Calculated results with some random noise added

compound & symmetry & system & method & remark & result \\
\hline
wurtzite AlN & - & one C atom in place of a host N atom directly beside the Zr-on-Al substitution & approximate HSE06 & - & binding energy when E_F lies at mid-gap 1.14 eV \\
rhombohedral LaAlO3 & R-3c & 1NN complex of one Ca atom in place of a host La atom with an empty La lattice site & approximate HSE06 & Ca_La–v_La(-4) may not be converged & association energy for Ca_La(-1) + v_La(-3) → Ca_La–v_La(-4) -0.46 eV \\
α-Al2O3 & - & substitutional La on the Al sublattice next to Y substituting for Al & approximate HSE06 & - & complex binding energy, La_Al(0) + Y_Al(0) → La_Al–Y_Al(0) 0.26 eV \\
bixbyite In2O3 & - & nearest-neighbor pair of zirconium substituting for indium and a Si_In substitution & approximate HSE06 & - & binding energy for all-neutral constituents 0.64 eV \\